Learned estimates of DFT results for real and hypothetical materials:

cubic Pd(111) on tetragonal SnO₂(100)
functional: ML-r²SCAN+rVV10
remark: this method failed a lab check
interfacial work of separation: 1.48 J/m^2

CaRb₂Se₂(010) surface (Ibam)
functional: ML-r²SCAN
ionisation energy: 3.96 eV

AgAlTe₂(010) surface (Pmn2₁)
functional: ML-r²SCAN+rVV10
surface formation energy: 0.30 J/m^2

Bi₂Ca₄O₉ (R-3c)
functional: ML-HSE
ε∞: 3.73

F₆InSc(01-12) surface (R-3)
functional: ML-r²SCAN+rVV10
ionisation energy: 10.04 eV

C₁₂H₁₆S₂AlO₈ (P-1)
functional: ML-r²SCAN+rVV10
formation energy: -0.60 eV per atom

Ga₆MgSb₄ (P-6m2)
functional: ML-r²SCAN
plasma frequency ωp: 3.04 eV

Au₁₁FeZn₄ (P-42m)
functional: ML-r²SCAN
shear modulus: 21.4 GPa

Mg2TiRh3 (P4/mmm), (102) surface
functional: ML-r²SCAN
surface formation energy: 2.04 J/m^2

Ru₂Sn (Pnma)
functional: ML-r²SCAN
shear modulus: 82 GPa

C₁₄H₂₆CoO₆ (P-1)
functional: ML-r²SCAN+rVV10
hole eff. mass: 29.4 mₑ

Ag₂CdSe₃TeTi (Cm), Ag diffusion via vacancies, ion charge: 1, path: the easiest
functional: ML-r²SCAN on a learned potential's paths
migration energy ΔEm: 0.37 eV

NiO₁₆Sn₆Sr₃ (Cm)
functional: ML-r²SCAN+rVV10
remark: without LO-TO splitting
highest phonon wavenumber at q = 0 (without LO–TO splitting): 675 1/cm

As₄Ca₃In₂ (C2/c)
functional: ML-r²SCAN+rVV10
CBM effective mass: 0.37 mₑ

RhPb2 on GaP(001)
functional: ML-r²SCAN
interfacial energy γ: 0.70 J/m^2

monolayer Bi₂Se₃ on a HfSiS electrode
functional: ML-r²SCAN+rVV10 with HSE06 band edges
remark: this method failed a lab check
Schottky barrier Φn: -0.56 eV

a-AlON (41.4 at.% Al, 51.6 at.% O and 7 at.% N)
functional: ML-r²SCAN+rVV10
remark: a learned potential made the glass
dens.: 3.15 g/cm^3

Sr₀.₅Ca₀.₅TiO₃/PbTiO₃ heterostructure, coherently strained to (001)-oriented SrTiO₃
functional: an ML model of a dielectric-dependent hybrid + spin-orbit coupling
remark: this method failed a lab check
valence band discontinuity ΔEv (positive if higher in Sr₀.₅Ca₀.₅TiO₃): -1.08 eV

In₀.₅Ga₀.₅As₀.₃₁₂₅P₀.₆₈₇₅/GaAs heterostructure, coherently strained to (001)-oriented GaAs
functional: ML-HSE06 + spin-orbit coupling
remark: this method failed a lab check
valence band discontinuity ΔEv (positive if higher in In₀.₅Ga₀.₅As₀.₃₁₂₅P₀.₆₈₇₅): -0.23 eV

amorphous Ge79Sr21 oxide
functional: ML-r²SCAN
remark: a learned potential made the glass
energy of formation per atom: -2.30 eV per atom

I₃Mn₂Sn (R-3m)
functional: ML-r²SCAN+rVV10
compression modulus: 19.4 GPa

Cu₈GeS₆ (Pmn2₁), Cu antisite on the Ge site
functional: ML-HSE
remark: further charges may be stable
ε(-1/0) − Ev: 0.34 eV

NaSb₃Se₄(01-18) surface (R-3m)
functional: ML-r²SCAN+rVV10
workfunction: 4.24 eV

LaNbSn₁₄ (Amm2)
functional: ML-r²SCAN
estimated band gap: 0.00 eV